Cd9Ag2Ca in I41/amd was studied in ML-r2SCAN, where its imaginary dielectric function ε2(633 nm) equals 24.
Tl5Pd6Sc in Cmmm was studied in ML-r2SCAN, where its imaginary dielectric function ε2(633 nm) equals 17.